Values estimated by a neural network.

Q: What does ML-HSE06 hybrid DFT give for the (10-11) face of barium magnesium iron hydride (BaMg2FeH8) [P-3m1, no. 164] (from the bulk band edges)?
A: The IP is 4.81 eV.

Q: What does ML-r2SCAN meta-GGA give for Ti16CoIr10Pd3 [Cmmm]?
A: The free-carrier plasma frequency is 3.37 eV.

Q: What does ML-r2SCAN+rVV10 give for potassium rubidium sodium chloride (K2Rb3Na3Cl8) [C2/m, no. 12]?
A: The effective mass of holes is 5.3 m0.

Task: estimate the ML-r2SCAN meta-GGA result for the Al-In-Ga-Au compound AlIn2Ga3Au2 [P1, no. 1].
Answer: incompressibility 73 GPa